- Al24CrTi7 (P4/mmm): ML-DFT (r2SCAN) Poisson's ratio ν 0.188
- Rh4Ir5Sn12Cr6La12 (P-3): ML-DFT (r2SCAN) Poisson's ratio ν 0.291
- ZnAg3 (Imm2): ML-DFT (r2SCAN) Poisson's ratio ν 0.374
- Mn5CuS8 (F-43m): ML-DFT (r2SCAN) Poisson's ratio ν 0.379
- V28Zn8Ir3 (P-62m): ML-DFT (r2SCAN) Poisson's ratio ν 0.300
- WNbZrHf2C5 (P6_3mc): ML-DFT (r2SCAN) Poisson's ratio ν 0.212
- C4H12N2O8P2Zn2 (P-1): ML-r²SCAN+rVV10 Poisson's ratio ν 0.307
- Zn3GeAsP5 (R3c): ML-DFT (r2SCAN) Poisson's ratio ν 0.252
- Ti7Ge4 (R-3m): ML-DFT (r2SCAN) Poisson's ratio ν 0.276
- GeMg3S4 (P-43m): ML-DFT (r2SCAN) Poisson's ratio ν 0.378
- Sn28H28CuN14 (P-1): ML-r²SCAN+rVV10 Poisson's ratio ν 0.280
- V16PdBi15O64 (Imm2): ML-DFT (r2SCAN) Poisson's ratio ν 0.288
- Ta3Sr2SbO12 (P2_12_12_1): ML-DFT (r2SCAN) Poisson's ratio ν 0.256
- La6P3SeS2 (C2/m): ML-r²SCAN+rVV10 Poisson's ratio ν 0.258
- In12Te6Pt3Se2S (I-42m): ML-r²SCAN+rVV10 Poisson's ratio ν 0.343
- Na2Zn6Ca (P4/mmm): ML-DFT (r2SCAN) Poisson's ratio ν 0.325
- Nb2VTe4 (P2_1): ML-DFT (r2SCAN) Poisson's ratio ν 0.232
- La3SPt2 (Pmc2_1): ML-DFT (r2SCAN) Poisson's ratio ν 0.357
- Fe2Si2C (C2/m): ML-DFT (r2SCAN) Poisson's ratio ν 0.252
- GaZn6TlNb6Mg6O30 (P6_3mc): ML-r²SCAN+U Poisson's ratio ν 0.317
- Ho3Mo2Zn3 (Immm): ML-DFT (r2SCAN) Poisson's ratio ν 0.285
- Ac5NO4 (R-3m): ML-DFT (r2SCAN) Poisson's ratio ν 0.295
- Sn2Co3 (R-3m): ML-DFT (r2SCAN) Poisson's ratio ν 0.271
- SrMnGa2Ge9Mo2 (P-3m1): ML-DFT (r2SCAN) Poisson's ratio ν 0.227
- Sr2Mg8CuW (R-3m): ML-DFT (r2SCAN) Poisson's ratio ν 0.265
- IrZnBe2O6 (I4_1/amd): ML-r²SCAN+U Poisson's ratio ν 0.322
- Mn3Te2O (Fmm2): ML-DFT (r2SCAN) Poisson's ratio ν 0.345
- Y2GeSi3 (Pmmn): ML-DFT (r2SCAN) Poisson's ratio ν 0.295
- NiIrFeNb (Pmmm): ML-DFT (r2SCAN) Poisson's ratio ν 0.287
- Si2PdGa (P4/mmm): ML-DFT (r2SCAN) Poisson's ratio ν 0.383
- CaIr2Ga2 (I4/mmm): ML-DFT (r2SCAN) Poisson's ratio ν 0.336
- K2Ni2Ti2O7 (Fmmm): ML-r²SCAN+U Poisson's ratio ν 0.303